Estimates, from a fitted model

ML-estimated band gap [electron volts]:
CsNbWO5.4S0.6 | 2.68
Ba3Bi7B2Br3O15 | 3.03
ZnLi2GeTe4 | 1.00
AgSb0.9As0.1F6 | 4.06
TiIn2H6O8 | 3.91
Ni6In32Se21 (P31m, no. 157) | 0.76
Sn0.48Ge0.52Se | 0.95
LiSnAsS5 | 2.19
Sm(AuS2)3 | 1.30
RbSiPS5 | 3.33
KAg2CdNO5 | 2.70
Cs2Co3B16O28 | 3.87
Ag5P(O2F)2 (Amm2, no. 38) | 2.60
Si0.9Ga0.1S | 1.97
Cs4Pb0.91Sn0.09I6 | 3.29
PZn2BiO6 | 3.31